# A fitted model's guesses for materials that may not exist

Calculations on Cr6Ti2Ge3Se14O4 (space group P4/mmm) with ML-r2SCAN+rVV10 yield a predicted band-gap energy of 0.00 eV.